Surrogate-model predictions

surrogate HSE06 run on HfO2, interstitial Ti atoms in charge state +3, monoclinic finished: migration enthalpy = 2.64 eV
estimated HSE06 run on 4H-SiC (P63mc), interstitial Mn next to interstitial O (remark: shallow levels aren't counted) finished: thermodynamic +2/+1 level above the valence band = 0.83 eV